Approximate values from a learned model:

* cubic TeZn, Cr_Zn: ML-DFT-HSE06 (remark: further charges may be stable) trap level Et − Ev (0/+) 0.07 eV